These calculated values have been blurred a little, so none is exact

approximate HSE06 run on polar orthorhombic HfO2, 1NN complex of a single Mg atom replacing Hf with substitutional Ta on the Hf site (remark: the host may rearrange around Mg_Hf(0)) finished: binding energy (positive if they attract) (between neutral defects) = 4.23 eV